compound  symmetry  case  functional  remark  result
La$_4$In$_2$S  C2/m  -  ML-r²SCAN  -  estimated band gap 0.00 eV
NiMn$_2$GaO$_6$  P1  T = 300 K  ML-r²SCAN+U  -  k$_L$ (no isotope scattering) 11.5 W m-1 K-1
Tl on top of Ge (001)  -  -  ML-r²SCAN with HSE06 band edges  this method failed a lab check  n-SBH 0.69 eV
La$_2$SeS$_2$  Immm  -  ML-r²SCAN  -  shear modulus G 17.3 GPa
Ba$_2$SbSe$_3$  Immm  -  ML-r²SCAN+rVV10  -  shear modulus G 19.1 GPa
ordered Cd$_{0.5}$Mg$_{0.5}$Te  P$\bar{4}$m2  Te self-interstitial  ML-HSE  further charges may be stable  (+1/0) defect level above the top of the valence band 0.40 eV
Si$_{1-x}$Ge$_x$ (x = 0.28125)/Al$_{0.1875}$Ga$_{0.8125}$As$_{0.5}$P$_{0.375}$Sb$_{0.125}$ heterojunction grown on Si(001)  -  -  ML-HSE06 + spin-orbit coupling  this method failed a lab check  barrier height for electrons going from Si$_{0.71875}$Ge$_{0.28125}$ to Al$_{0.1875}$Ga$_{0.8125}$As$_{0.5}$P$_{0.375}$Sb$_{0.125}$ 0.33 eV
Hf6Sn12Pt3Se4S2  Pmm2  -  ML-r²SCAN  -  heat of formation -0.72 eV per atom